4H SiC(101̄0)/Mg₃P₂O₈(011) heterostructure by ML-r2SCAN+rVV10 with HSE06 band edges → valence offset (film less substrate) 2.66 eV
MgGeP₂(110)/BaO₂H₂(001) heterostructure by ML-r2SCAN+rVV10 with HSE06 band edges → valence offset (film less substrate) 2.49 eV